compound; symmetry; case; functional; remark; result
Nb; Im-3m; dilute Fe solute; ML-r2SCAN meta-GGA; -; dissolution energy from the elemental solute 0.38 eV
Hf6Co16Ge7; Fm-3m; Ge_Co + Co_Ge antisite pair, charge: 0; ML-r2SCAN meta-GGA; -; site-exchange energy for two neighboring atoms 1.48 eV
Pb0.5Ca0.5GeO3–AgSbO3 heterointerface (substrate: SrTiO3(001)); -; -; an ML model of a dielectric-dependent hybrid+SOC; this method failed a lab check; ΔE_v (first layer relative to the second layer) 0.32 eV
Bi0.5La0.5InO3–PbHf0.5Zr0.5O3 heterointerface (substrate: NaNbO3(001)); -; -; an ML model of a dielectric-dependent hybrid+SOC; this method failed a lab check; ΔE_c (second layer relative to the first layer) -0.92 eV
CrCo3; Pmmn; -; ML-r2SCAN meta-GGA; -; plasma frequency 3.64 eV
KNbO3–Ca0.5Pb0.5Zr0.5Sn0.5O3 heterointerface (substrate: SrTiO3(001)); -; -; an ML model of a dielectric-dependent hybrid+SOC; this method failed a lab check; ΔE_c (second layer relative to the first layer) 2.46 eV
MoSe2 monolayer supported on ZrSiS; -; -; ML-r²SCAN+rVV10; -; unrelaxed interfacial cleavage energy 0.30 J m-2
Cu16Si7GeO24; I4/m; at T = 300 K; ML-r2SCAN meta-GGA; -; monoisotopic lattice thermal conductivity 1.44 W/(m K)
melt-quenched amorphous HfO2-Al2O3-SrO (29.9 mol% Al2O3 and 11.7 mol% SrO, balance HfO2); -; -; ML-r²SCAN+rVV10; a learned potential made the glass; formation energy per atom -3.49 eV per atom
amorphous Al59Si31Ti10 oxide; -; -; ML-r2SCAN meta-GGA; a learned potential made the glass; formation energy per atom -3.05 eV per atom
Mn2HfSe4; P21/m; -; ML-r²SCAN+rVV10; -; formation energy -1.12 eV per atom
Sr4LiAlGa2Pd5; Pmmm; -; ML-r2SCAN meta-GGA; -; plasma frequency 3.59 eV
La3Bi2Te; Immm; -; ML-r²SCAN+rVV10; -; bulk modulus K 56 GPa
melt-quenched amorphous C79H9Si7O5 (2.649 g/cm3); -; -; ML-r²SCAN+rVV10; a learned potential made the glass; formation energy per atom 0.30 eV per atom
V6RuIr5; Cmmm; -; ML-r2SCAN meta-GGA; -; formation energy -0.50 eV per atom
Mn2BiAs; Pnma; -; ML-r²SCAN, quasi-harmonic to first order; -; r2SCAN-calculated average linear thermal expansivity at T = 300 K 18.4 ppm/K